According to ML-r2SCAN+U+rVV10, Fr3Cr2I9 (P63/mmc) has a mean electron effective mass of 2.76 electron masses.
According to ML-r2SCAN+rVV10 with HSE06 band edges, the P6₃/mcm Ti₅Si₃(101̄0)/Pmc2₁ AlInN₂(110) [wurtzite (10-10)] contact (remark: this method failed a lab check) has an electron barrier of 0.12 eV.
At the ML-r2SCAN+rVV10 level, amorphous Ga5Se91S4 (remark: a learned potential made the glass) shows a density of 4.16 g/cm³.
According to ML-r2SCAN, the Al host with Ru solute at T = 500 K has a free energy of segregation to grain boundaries of -0.48 eV.
According to ML-r2SCAN, KRbTl₂Ag₂Se₃ (P2₁/c, monoclinic) (temperature: 300) has a mean lattice thermal conductivity with one isotope of each element at 300 K by the Boltzmann equation in r2SCAN of 0.298 W/(m K).
According to ML-r2SCAN, BaZnGe2Pt (C2/m) has a bulk modulus of 72 GPa.
At the ML-r2SCAN+U level, LiV₃I₈ (R3̄m, rhombohedral) shows a formation energy of -0.86 eV per atom.
According to ML-r2SCAN+rVV10 with HSE06 band edges, Pm-3m NiAl(110) on Pm-3m KZnF3(110) (remark: this method failed a lab check) has an electron barrier of 1.90 eV.
At the ML-r2SCAN+rVV10 level, a neutral S vacancy in MgAu2S2 (C2/c) (S-rich) shows a formation energy of 2.07 eV.
According to ML-r2SCAN, a (112̄0)-oriented surface of Eu₃Ge₅ (P6̄2m, hexagonal) has a work function of 3.35 eV.
At the ML-r2SCAN+rVV10 level, NaLiMgSiTe₄ (Pc, monoclinic) shows a predicted band gap of 2.12 eV.
At the ML-RPBE level, a (101̄4)-oriented surface of Cs₂KAu₃Bi₂ (R3̄m, rhombohedral) shows an adsorption energy of O by RPBE of 0.89 eV.